At the ML-r2SCAN+rVV10 level, KCuTe3Se [P212121, #19] shows a predicted band gap E_g of 0.76 eV.
At the ML-HSE06 + spin-orbit coupling level, the junction between Ge0.9375Sn0.0625 and Si0.5625Sn0.4375 on a (001) GaAs0.9375P0.0625 substrate (remark: this method failed a lab check) shows a conduction band offset ΔE_c (positive if lower in Ge0.9375Sn0.0625) of -0.18 eV.
At the ML-r2SCAN+rVV10 with HSE06 band edges level, Fm-3m ZrC(100) on P21/c Ca3WO6(001) (remark: this method failed a lab check) shows a Schottky barrier to the conduction band of 1.13 eV.
According to an ML model of a dielectric-dependent hybrid + spin-orbit coupling, SrZr0.25Ti0.75O3/LaAl0.5Sc0.5O3 on PrScO3(001) (remark: this method failed a lab check) has a valence band offset ΔE_v (positive if lower in LaAl0.5Sc0.5O3) of 0.15 eV.